Surrogate-model predictions

Compound; Method; Remark; Result
LaTaO₄ (001) [P2₁/c]/LiBr (110) [Fm3̄m]; surrogate r2SCAN+rVV10; -; interface separation energy 0.9 J m⁻²
CaAgAs (101̄0) [P6̄2m]/MgO (100) [Fm3̄m]; surrogate r2SCAN+rVV10; -; interface separation energy 0.6 J m⁻²
Cmcm ZrSi2(010) on I-42d AgInTe2(110); surrogate r2SCAN+rVV10; this method failed a lab check: work of separation; interface separation energy 1.7 J m⁻²
CuAl (001) [C2/m]/CaHI (001) [P4/nmm]; surrogate r2SCAN+rVV10; this method failed a lab check: work of separation; interface separation energy 0.4 J m⁻²
Ta₃AlC₂ (0001) [P6₃/mmc]/Pt₃Si (110) [C2/m]; surrogate r2SCAN+rVV10; -; interface separation energy 5.4 J m⁻²
Pd (111) on orthorhombic perovskite-type LaScO₃ (010); surrogate r2SCAN+rVV10; this method failed a lab check: a work of adhesion's change between two substrates; work of interfacial separation per unit area 1.4 J m⁻²
Fm-3m ScB12(111) on Pm-3m MgAu(111); surrogate r2SCAN+rVV10; -; interface separation energy 2.8 J m⁻²
P63/mmc Mg(0001) on Ima2 Ca2Ga2O5(110); surrogate r2SCAN+rVV10; this method failed a lab check: work of separation; interface separation energy 1.4 J m⁻²
Cu (100) [Fm3̄m]/Cu₃Au (110) [Pm3̄m]; surrogate r2SCAN+rVV10; -; interface separation energy 3.5 J m⁻²
Cu₃Au (111) on VSi-ended A15-type V₃Si (001); surrogate r2SCAN+rVV10; this method has passed no lab check, and failed one on pairs that react; work of interfacial separation per unit area 3.5 J m⁻²
Mo₃Si (100) [Pm3̄n]/RuO₂ (110) [P4₂/mnm]; surrogate r2SCAN+rVV10; -; interface separation energy 3.7 J m⁻²
P21/m NbSe3(001) on Fm-3m Au(110); surrogate r2SCAN+rVV10; -; interface separation energy 1.1 J m⁻²
NbIr₃ (111) [Pm3̄m]/LiTl (110) [Pm3̄m]; surrogate r2SCAN+rVV10; -; interface separation energy 2.9 J m⁻²
GeTe (100) [Fm3̄m]/Hf₂N₂S (0001) [P3̄m1]; surrogate r2SCAN+rVV10; -; interface separation energy 0.7 J m⁻²
SrPd₂ (100) [Fd3̄m]/InGaSb₂ (001) [P4̄m2] [zincblende (100)]; surrogate r2SCAN+rVV10; this method failed a lab check: work of separation; interface separation energy 1.9 J m⁻²
Mo₂GaC (0001) [P6₃/mmc]/TaN (101̄1) [P6̄2m]; surrogate r2SCAN+rVV10; -; interface separation energy 4.4 J m⁻²
Pd (100) [Fm3̄m]/LiCoO₂ (0001) [R3̄m]; surrogate r2SCAN+rVV10; this method failed a lab check: work of separation; interface separation energy 1.1 J m⁻²
GeTe (112̄0) [R3m]/ScAlO₃ (001) [Pnma]; surrogate r2SCAN+rVV10; -; interface separation energy 0.6 J m⁻²
Sb₂Te₃ (0001) [R3̄m]/GeO₂ (100) [P4₂/mnm]; surrogate r2SCAN+rVV10; -; interface separation energy 0.2 J m⁻²
Fd-3m C(111) on Fm-3m KCl(110); surrogate r2SCAN+rVV10; -; interface separation energy 0.2 J m⁻²
Ti (0001) on ζ-Fe2N-type Mo₂C (111); surrogate r2SCAN+rVV10; this method has passed no lab check, and failed one on pairs that react; work of interfacial separation per unit area 4.9 J m⁻²
NdHg (110) [Pm3̄m]/ScB₁₂ (110) [Fm3̄m]; surrogate r2SCAN+rVV10; -; interface separation energy 3.2 J m⁻²
MoSi₂ (001) [I4/mmm]/FeCo (110) [Pm3̄m]; surrogate r2SCAN+rVV10; -; interface separation energy 4.4 J m⁻²
Pm-3m NbIr3(100) on P63/mmc GaSe(0001); surrogate r2SCAN+rVV10; this method failed a lab check: work of separation; interface separation energy 1.3 J m⁻²